Estimates from a network trained on simulations for known or invented materials.

ML-r2SCAN+rVV10 gives the bcc W(110)/cubic AlAs(110) interface, fit 3 (remark: this method failed a lab check) a work of separation of 2.71 J/m².